Machine-learning estimates, not calculations

| Formula | Symmetry | Case | Functional | Migration barrier [eV] |
|---|---|---|---|---|
| 4H-SiC | - | Ru_C + V_C complex in the -1 charge state | ML-estimated r2SCAN | 3.68 |
| ZrO2 | P42/nmc | Ni migration by the interstitial mechanism, tetragonal, charge +1 | estimated r2SCAN | 1.13 |